ML-r2SCAN+U+rVV10 shifted to the HSE06 gap gives Sn2PdF6 in P-3m1 a Abbe number of 13.3.
ML-r²SCAN gives Al3Rh2PdZr2Hf in Amm2 an interband ε2 (1.5 eV) of 27.8.
ML-r²SCAN gives Sr2BBiS5 in P4/mmm a gap slope with pressure of -41 meV/GPa.
ML-r²SCAN predicts that Ga6RhFe5 in P-1 has an elastic constant (C33) of 238 GPa.